1L ZrS₂ on a ZrTe₂ electrode was studied in ML-r2SCAN+rVV10, where its unrelaxed work of separation equals 0.24 J/m².
1L PtSe₂ on an Au(111) electrode was studied in ML-r2SCAN+rVV10, where its unrelaxed work of separation equals 0.80 J/m².
monolayer PtTe2 on W(110) was studied in ML-r2SCAN+rVV10, where its unrelaxed work of separation equals 1.98 J/m².
Within ML-r2SCAN+rVV10, 1L α-In₂Se₃ (tetrahedral In down) on a NiSi₂(110) electrode is found to have a unrelaxed work of separation of 0.33 J/m².
Within ML-r2SCAN+rVV10, 1L antimonene on an AuAl₂(111) electrode is found to have a unrelaxed work of separation of 0.87 J/m².
monolayer PbI2 on TiS2 was studied in ML-r2SCAN+rVV10, where its unrelaxed work of separation equals 0.20 J/m².
Within ML-r2SCAN+rVV10, 1L MoSSe (Se side down) on a Td-WTe₂ electrode is found to have a unrelaxed work of separation of 0.26 J/m².
1L Bi₂Te₃ on a TiS₂ electrode was studied in ML-r2SCAN+rVV10, where its unrelaxed work of separation equals 0.26 J/m².
1L PbI₂ on a Pb(110) electrode was studied in ML-r2SCAN+rVV10, where its unrelaxed work of separation equals 0.24 J/m².
Within ML-r2SCAN+rVV10, 1L MoSe₂ on an IrO₂(110) electrode is found to have a unrelaxed work of separation of 0.51 J/m².
Within ML-r2SCAN+rVV10, 1L ZrNCl on a Zn(101̄0) electrode is found to have a unrelaxed work of separation of 0.29 J/m².
1L Bi₂Te₃ on a CuZn(110) electrode was studied in ML-r2SCAN+rVV10, where its unrelaxed work of separation equals 0.79 J/m².
1L TiS₃ on a TaC(100) electrode was studied in ML-r2SCAN+rVV10, where its unrelaxed work of separation equals 0.99 J/m².
1L MoS₂ on an In(001) electrode was studied in ML-r2SCAN+rVV10, where its unrelaxed work of separation equals 0.43 J/m².
1L InSe on a Sb(0001) electrode was studied in ML-r2SCAN+rVV10, where its unrelaxed work of separation equals 0.23 J/m².
monolayer GaSe on ZrSiSe was studied in ML-r2SCAN+rVV10, where its unrelaxed work of separation equals 0.26 J/m².